{"formula": "dimolybdenum boride contact on c-BN(110)", "xc": "ML-r2SCAN with HSE06 band edges", "remark": "this method failed a lab check", "n-type Schottky barrier [eV]": 2.95}
{"formula": "CdHf(BO₃)₂", "sg": "R3̄m", "xc": "ML-PBE0", "remark": "without LO-TO splitting", "maximum zone-center phonon frequency (no LO-TO splitting) [cm⁻¹]": 1287}
{"formula": "(011̄) KScS₂ surface", "sg": "P1", "case": "from the bulk band edges", "xc": "ML-HSE06 hybrid DFT", "ionization potential [eV]": 5.19}
{"formula": "iridium contact on In₂AsP(001)", "xc": "ML-r2SCAN meta-GGA", "areal energy density of the interface [J m-2]": 0.75}
{"formula": "Na4SnOsO6", "sg": "P1", "xc": "ML-r2SCAN meta-GGA", "me* [m₀]": 7.5}
{"formula": "Mg₈FeCo₈Al₇O₃₂", "sg": "C2", "xc": "ML-r2SCAN meta-GGA", "bulk modulus B [GPa]": 201}
{"formula": "KTaₓNb₁₋ₓO₃ (x = 0.75)/strontium hafnate heterojunction, (001) orientation, at the in-plane lattice constant of K₀.₅Na₀.₅NbO₃", "xc": "an ML model of a dielectric-dependent hybrid + spin-orbit coupling", "remark": "this method failed a lab check", "CBM of SrHfO₃ relative to KTa₀.₇₅Nb₀.₂₅O₃ [eV]": 2.65}
{"formula": "(011̄8) MgInAs surface", "sg": "R3̄m", "xc": "an ML model of the study of adsorption in HSE06 (starting from r2SCAN's structures)", "sulfur adsorption energy calculated with the HSE06 hybrid functional [eV]": -0.73}
{"formula": "CuTeS2", "sg": "Pm", "case": "(110) surface", "xc": "ML-r2SCAN+rVV10", "specific surface energy [J m-2]": 0.31}
{"formula": "Ce₆ZnSi₂S₁₄", "sg": "P3", "xc": "ML-r2SCAN meta-GGA", "shear modulus [GPa]": 32.0}
{"formula": "thulium oxyiodide (001)/sodium fluoride (100) interface", "xc": "ML-r2SCAN+rVV10 with HSE06 band edges", "remark": "4f levels left out", "VBM of TmOI relative to NaF [eV]": 2.09}
{"formula": "a-Ge₀.₅₉Zr₀.₄₁O₂", "xc": "ML-r2SCAN+rVV10", "remark": "a learned potential made the glass", "per-atom formation energy [eV atom⁻¹]": -2.50}